Estimates for ideal, clean interfaces

surrogate r²SCAN+rVV10 gives cubic CoSi2(110) on top of cubic SrSe(100) (remark: this method failed a lab check: work of separation) an interfacial work of separation of 0.8 J m⁻².
surrogate r²SCAN+rVV10 gives orthorhombic CrB(010) on top of SnSe(100) (Pnma) (remark: this method failed a lab check: work of separation) an interfacial work of separation of 2.1 J m⁻².
surrogate r²SCAN+rVV10 gives orthorhombic PtSi(101) on top of tetragonal AgInS2(101) (remark: this method failed a lab check: work of separation) an interfacial work of separation of 1.2 J m⁻².
surrogate r²SCAN+rVV10 gives rhombohedral PdCoO2(0001) on top of tetragonal LuPO4(110) (remark: this method failed a lab check: work of separation) an interfacial work of separation of 1.7 J m⁻².
surrogate r²SCAN+rVV10 predicts that tetragonal Ta2B(101) on top of hexagonal Hf(0001) has an interfacial work of separation of 4.6 J m⁻².
surrogate r²SCAN+rVV10 predicts that MgO(110) with a Mg(0001) overlayer (remark: this method failed a lab check: a work of adhesion's change between two substrates) has an interfacial work of separation of 1.5 J m⁻².
surrogate r²SCAN+rVV10 predicts that Pm-3m MgAu(110) on I-4 Ni3P(101) has an interfacial work of separation of 2.3 J m⁻².
surrogate r²SCAN+rVV10 gives Pnnm PtGe2(101) on R-3m NaRhO2(10-14) (remark: this method failed a lab check: work of separation) an interfacial work of separation of 1.9 J m⁻².
surrogate r²SCAN+rVV10 predicts that hexagonal Nd(0001) on top of rhombohedral RbLuS2(0001) (remark: this method failed a lab check: work of separation) has an interfacial work of separation of 0.3 J m⁻².
surrogate r²SCAN+rVV10 predicts that hexagonal YCu5(10-10) on top of tetragonal InBi(001) has an interfacial work of separation of 1.3 J m⁻².
surrogate r²SCAN+rVV10 gives cubic RbBr(100) on top of rhombohedral MgCN2(01-12) an interfacial work of separation of 0.4 J m⁻².
surrogate r²SCAN+rVV10 gives rhombohedral InF3(01-12) on top of trigonal TiS2(0001) an interfacial work of separation of 0.3 J m⁻².